Estimates, from a fitted model

Each compound, then its ML-estimated compression modulus [GPa]
MgSiO2 | 103
Ca$_{5}$Sb$_{4}$Mo$_{3}$O$_{24}$ | 94
Ge$_{2}$PbS$_{5}$ | 28.5
Ba3Fe2S5 | 45.5
Rh$_{0.3}$Ge$_{0.7}$ | 150
P$\bar{1}$ HCrGe$_{3}$O$_{8}$ | 98
YK$_{3}$ | 5.7
WSnS$_{4}$ | 38.3
LuO | 168
WMgS$_{4}$ | 39.5
Au5Si3 | 131
PtFeP | 209
Ba3N2 | 36.7
Ni$_{3}$Co$_{2}$Fe$_{14}$ | 148
InAs0.54P0.46 | 62
YHF$_{4}$ | 72
P4$_{2}$nm MgGa$_{2}$Cl$_{8}$ | 12.9
Dy$_{0.9}$Y$_{0.1}$ | 40.6
K3Nd3BiCl9O7 | 31.5
CoGeO$_{6}$K$_{6}$ | 43.5
rhodium monohydride (RhH) | 224
VNb9O25 | 145
Ir$_{3}$Zn$_{7}$Ca | 125
Fe1.01Te0.06Se0.94 | 33.9